Output of a DFT surrogate for materials that may not exist (not calculations)

ML-DFT (r2SCAN) run on intermetallic SrPd13 [Fm-3c], neutral Sr vacancy, Sr-rich finished: formation energy E_f = 4.87 eV
ML-r2SCAN+rVV10 run on non-crystalline In0.4Zn0.36Si0.14W0.1O1.54 (remark: a learned potential made the glass) finished: per-atom formation energy = -1.99 eV/atom
ML-r2SCAN+rVV10 run on intermetallic MgGa4 [P-3m1] finished: predicted VBM–CBM gap = 0.00 eV
ML-r2SCAN with HSE06 band edges run on La2SiO5 [C2/c], Al atom occupying a Si lattice site (remark: further charges may be stable) finished: charge-state transition level (0/-) referenced to the VBM = 1.16 eV
ML-DFT (r2SCAN) run on Ca2Nb4Ge3Sb9Pd4Rh8 [P-4m2] finished: predicted VBM–CBM gap = 0.00 eV
ML-r2SCAN+rVV10 with HSE06 band edges run on AgInS2(101) (I-42d)/BaMg2Sb2(0001) (P-3m1) heterointerface finished: valence band lineup (AgInS2 measured from BaMg2Sb2) = -0.90 eV
ML-DFT (r2SCAN) run on NiSi3P4(001) [Cm] finished: γ_surf = 0.91 J/m²
ML-r2SCAN+rVV10 run on In6Ge3I2Cl4 [R-3m], (0001) surface finished: E_vac − E_VBM = 5.57 eV
an ML model of the study of adsorption in HSE06 (starting from r2SCAN's structures) run on titanium sulfide Ti13S24 [P-1], (1-10) face finished: HSE06 adsorption energy of H = -0.19 eV
ML-r2SCAN+rVV10 run on non-crystalline Ta0.54Al0.32Ge0.14O2.11 (remark: a learned potential made the glass) finished: per-atom formation energy = -2.89 eV/atom
ML-DFT (r2SCAN) run on Ni3B/Ge(110) Schottky junction finished: interface energy per unit area = 0.72 J/m²
ML-optB86b-vdW run on Bi3SbRu2O12 [P4_2/mnm] finished: predicted VBM–CBM gap = 0.00 eV
ML-r2SCAN+rVV10 run on Ba2Sc2Cu4As9 [P63mc] finished: plasma energy = 3.47 eV
ML-r2SCAN+rVV10 with HSE06 band edges run on monolayer HfSe2 on Sn(100) (remark: this method failed a lab check) finished: n-type barrier height = 0.23 eV
ML-DFT (r2SCAN) run on barium beryllium oxide BaBe3O4 [P-62c] finished: bulk modulus K = 141 GPa
an ML model of a dielectric-dependent hybrid with spin–orbit coupling run on β-Al0.75In0.5Ga0.75O3/β-(AlxGa1−x)2O3 (x = 0.375) grown on β-In0.25Ga1.75O3(010) (remark: this method failed a lab check) finished: valence band lineup (β-Al0.75In0.5Ga0.75O3 measured from β-Al0.75Ga1.25O3) = -0.02 eV
ML-r2SCAN+U run on NaLiNb4O10 [P-6m2] finished: modulus of elasticity in shear = 66 GPa
ML-DFT (r2SCAN) run on NdO(NO3) [Aem2] finished: ΔHf = -1.76 eV/atom
ML-DFT (r2SCAN) run on Sr2GeO3 [P1], neutral Ge vacancy, Ge-rich finished: formation energy E_f = 1.66 eV
ML-hybrid DFT (HSE06) run on non-crystalline La0.48Si0.33Y0.19O1.665 (remark: a learned potential made the glass) finished: predicted band gap including tail states = 5.46 eV
ML-r2SCAN+U+rVV10 run on K2CdNi2GeCl12 [I-42m] finished: predicted VBM–CBM gap = 3.01 eV
ML-r2SCAN with HSE06 band edges run on silver phosphide Ag2P3 [C2/m], Ge atom occupying a P lattice site (remark: further charges may be stable) finished: charge-state transition level (0/-) referenced to the VBM = 0.03 eV
ML-DFT (r2SCAN) run on CaYAgSe2S [Cmcm] finished: modulus of elasticity in shear = 25.0 GPa
ML-hybrid DFT (HSE06) run on Bi6SbO9F3 [P-1] finished: predicted VBM–CBM gap = 3.46 eV
ML-hybrid DFT (HSE06) run on Tl4GeSiTe2 [P3m1] finished: predicted VBM–CBM gap = 0.16 eV
ML-r2SCAN+rVV10 run on yttrium hafnium bismuth arsenide Y3HfBi4As [P-3m1] finished: predicted VBM–CBM gap = 0.00 eV
ML-r2SCAN+rVV10 run on P-1 Te3SeO8(001) on P63/mmc InGaO3(11-20) (remark: this method failed a lab check) finished: work of separation = 0.73 J/m²
ML-r2SCAN+rVV10 run on magnesium cadmium telluride MgCdTe2 [R3m], interchange of one Cd atom and one Mg atom, charge: 0 finished: energy cost of swapping two nearby atoms = -0.03 eV
ML-DFT (r2SCAN) run on intermetallic Mg6PtAl2(21-30) [P-62m] finished: γ_surf = 0.91 J/m²
ML-r2SCAN+rVV10 run on GaCr2Te4 [Fd-3m] finished: plasma energy = 2.03 eV
ML-r2SCAN+rVV10 run on Y4AuS2Se [Imm2] finished: bulk modulus K = 87 GPa
ML-DFT (r2SCAN) run on zirconium niobium silicide Zr2NbSi2 [P4/mbm] finished: electron-phonon resistivity at 300 K = 18.3 μΩ-cm